{"formula": "HfNiAl3", "sg": "Pnma", "case": "(010) surface", "xc": "ML-RPBE", "adsorption energy of atomic hydrogen at the GGA-RPBE level [eV]": -0.63}
{"formula": "Cs3Pb5ThF17", "sg": "P1", "case": "(100) surface", "xc": "ML-r²SCAN", "surface formation energy [J/m2]": 0.25}
{"formula": "WMgYLiN4", "sg": "No. 161", "xc": "ML-HSE06", "predicted bandgap [eV]": 3.70}
{"formula": "Sc3Pt2Cu9", "sg": "Immm", "xc": "ML-r²SCAN", "E_f [eV per atom]": -0.38}
{"formula": "Hf", "sg": "No. 194", "case": "dilute Ti solute", "xc": "ML-r²SCAN", "enthalpy of dissolution of the solute from its elemental form [eV]": 0.21}
{"formula": "GaZnLiAs2", "sg": "No. 43", "xc": "ML-r²SCAN+rVV10", "κL (avg., isotopically pure, 300 K, r2SCAN-BTE) [W/m-K]": 4.8}
{"formula": "GaKSb4", "sg": "No. 142", "case": "temperature: 300", "xc": "ML-r²SCAN", "κL (avg., isotopically pure, 300 K, r2SCAN-BTE) [W/m-K]": 1.07}
{"formula": "a-As15Sb40Zr45", "xc": "ML-r²SCAN+rVV10", "remark": "a learned potential made the glass", "formation energy [eV per atom]": -0.60}
{"formula": "CuTa2O6", "sg": "P1", "xc": "ML-HSE06", "high-frequency dielectric constant": 4.74}
{"formula": "Cr6Al14C13", "sg": "No. 148", "case": "(02-21) face", "xc": "ML-PBEsol", "WF [eV]": 4.17}
{"formula": "double-layer NaB(OH)4", "xc": "ML-r²SCAN+rVV10", "remark": "this method failed a lab check", "W_sep [J/m2]": 0.563}
{"formula": "Ni2In–BeTe(110) interface", "xc": "ML-r²SCAN", "interfacial energy [J/m2]": 0.41}
{"formula": "bilayer Mg3Si2S5(SH)4", "xc": "ML-r²SCAN+rVV10", "remark": "this method failed a lab check", "W_sep [J/m2]": 0.231}
{"formula": "SnIr2TaTiSb", "sg": "No. 115", "xc": "ML-r²SCAN", "clamped-ion permittivity ε∞ computed with the r2SCAN functional": 17.0}
{"formula": "Co3V2Sb4", "sg": "No. 194", "xc": "ML-r²SCAN", "remark": "without LO-TO splitting", "highest-frequency Γ mode without LO–TO splitting [cm^-1]": 290}
{"formula": "cubic Nb3Sn(110)/TiO2(101) [P42/mnm] contact, coincidence cell 2", "xc": "ML-r²SCAN+rVV10 with HSE06 band edges", "remark": "this method failed a lab check", "electron Schottky barrier [eV]": 0.45}
{"formula": "Na2LiBe2H7", "sg": "P-421m", "xc": "ML-r²SCAN", "predicted bandgap [eV]": 5.26}
{"formula": "Ni2In3–ZnTe(110) interface", "xc": "ML-r²SCAN with HSE06 band edges", "remark": "this method failed a lab check", "electron Schottky barrier [eV]": 1.19}
{"formula": "junction between La0.5Bi0.5GaO3 and PbTiO3 on a (001) PbZr0.25Hf0.75O3 substrate", "xc": "an ML model of a dielectric-dependent hybrid with spin–orbit coupling", "remark": "this method failed a lab check", "Ev(La0.5Bi0.5GaO3) - Ev(PbTiO3) [eV]": -0.48}
{"formula": "junction between Cd0.8125Mg0.1875S0.8125Te0.1875 and In0.0625Al0.5625Ga0.375As0.4375Sb0.5625 on a (001) In0.75Al0.25As substrate", "xc": "ML-HSE06 with spin–orbit coupling", "remark": "this method failed a lab check", "Ec(In0.0625Al0.5625Ga0.375As0.4375Sb0.5625) - Ec(Cd0.8125Mg0.1875S0.8125Te0.1875) [eV]": 0.77}
{"formula": "a-Ge28Sb6Se33Te33", "xc": "ML-r²SCAN", "remark": "a learned potential made the glass", "static dielectric constant ε0": 17.8}
{"formula": "a-Si0.4Te0.6", "xc": "ML-r²SCAN+D3", "remark": "a learned potential made the glass", "formation energy [eV per atom]": 0.02}
{"formula": "SrAlSb", "sg": "C2/m", "xc": "ML-r²SCAN+rVV10", "E_f [eV per atom]": -0.73}
{"formula": "ZnMn2Ca3Si4O14", "sg": "No. 113", "case": "(100) face, from the bulk band edges", "xc": "ML-r²SCAN+U", "valence band maximum below the vacuum level [eV]": 5.91}